Predictions of a model fitted to DFT:

[ML-HSE] InLiTe2 [I-42d, no. 122], In antisite on the Te site (remark: further charges may be stable): trap level Et − Ev (0/−1) = 1.69 eV
[ML-HSE] Hf2TiSe6 [C2/m], Ti on Hf's site (remark: further charges may be stable): trap level Et − Ev (0/−1) = 0.77 eV
[ML-r2SCAN with HSE06 band edges] TaAlO4 [I4_1md, no. 109], Fe dopant on a Ta site (remark: further charges may be stable): trap level Et − Ev (0/−1) = 1.24 eV
[ML-r2SCAN with HSE06 band edges] CaLi2GeO4 [I-42m, no. 121], Al dopant on a Ge site (remark: further charges may be stable): trap level Et − Ev (0/−1) = 1.76 eV
[ML-HSE] BiIrO3 [P6322], Mn on Ir's site (remark: further charges may be stable): trap level Et − Ev (0/−1) = 0.48 eV
[ML-r2SCAN with HSE06 band edges] SnBeAg2S4 [I-42m, no. 121], missing Ag atom (remark: further charges may be stable): trap level Et − Ev (0/−1) = 0.12 eV
[ML-r2SCAN+rVV10 with HSE06 band edges] Mg3CdSe4 [P-4m2], Se on Cd's site (remark: further charges may be stable): trap level Et − Ev (0/−1) = 2.13 eV
[ML-r2SCAN with HSE06 band edges] ordered Ge0.4375Si0.5625 [Pm, no. 6], Tb dopant on a Ge site (remark: further charges may be stable; 4f levels left out): trap level Et − Ev (0/−1) = 0.15 eV
[ML-r2SCAN+rVV10 with HSE06 band edges] GaHgAsSe [R3m, no. 160], Hg antisite on the Ga site (remark: further charges may be stable): trap level Et − Ev (0/−1) = 0.01 eV
[ML-HSE] PtSe2 [Pbca, no. 61], Br dopant on a Se site (remark: further charges may be stable): trap level Et − Ev (0/−1) = 0.84 eV
[ML-r2SCAN+rVV10 with HSE06 band edges] BeSiP2 [I-42m, no. 121], Be antisite on the Si site (remark: further charges may be stable): trap level Et − Ev (0/−1) = 0.18 eV
[ML-r2SCAN with HSE06 band edges] Ag2BaO2 [I4_1/amd, no. 141], Au dopant on an O site (remark: further charges may be stable): trap level Et − Ev (0/−1) = 1.78 eV
[ML-HSE] Ba2P2TeO9 [P-1, no. 2], N dopant on an O site (remark: further charges may be stable): trap level Et − Ev (0/−1) = 1.57 eV
[ML-r2SCAN with HSE06 band edges] BiBaBS4 [C2/m, no. 12], Pb dopant on a Bi site (remark: further charges may be stable): trap level Et − Ev (0/−1) = 0.69 eV
[ML-r2SCAN with HSE06 band edges] brownmillerite In2Ba2O5, N dopant on an O site (remark: further charges may be stable): trap level Et − Ev (0/−1) = 1.22 eV
[ML-r2SCAN+rVV10 with HSE06 band edges] AlInCu2Te4 [I-42m, no. 121], Mg dopant on an Al site (remark: further charges may be stable): trap level Et − Ev (0/−1) = 0.03 eV
[ML-HSE] Ti2CaO5 [Pbam, no. 55], In dopant on a Ti site (remark: further charges may be stable): trap level Et − Ev (0/−1) = 0.84 eV
[ML-HSE] Mg4CdSe4S [Imm2, no. 44], P dopant on a S site (remark: further charges may be stable): trap level Et − Ev (0/−1) = 1.37 eV
[ML-r2SCAN+rVV10 with HSE06 band edges] ordered In0.2Al0.8Sb [Imm2, no. 44], Mg dopant on an In site (remark: further charges may be stable): trap level Et − Ev (0/−1) = 0.02 eV
[ML-HSE] Zn2BeN2 [P-3m1, no. 164], N antisite on the Zn site (remark: further charges may be stable): trap level Et − Ev (0/−1) = 0.88 eV
[ML-DD-RSH-CAM] CdAg2SiSe3S [Cm, no. 8], missing S atom (remark: further charges may be stable): trap level Et − Ev (0/−1) = 1.62 eV
[ML-HSE] ordered Hg0.5Cd0.5O [R-3m, no. 166], N dopant on an O site (remark: further charges may be stable): trap level Et − Ev (0/−1) = 1.59 eV
[ML-HSE] CdCeK2O4 [P2/m, no. 10], N dopant on an O site (remark: further charges may be stable): trap level Et − Ev (0/−1) = 1.72 eV
[ML-HSE] InLa3O6 [R-3, no. 148], S dopant on an O site (remark: further charges may be stable): trap level Et − Ev (0/−1) = 4.55 eV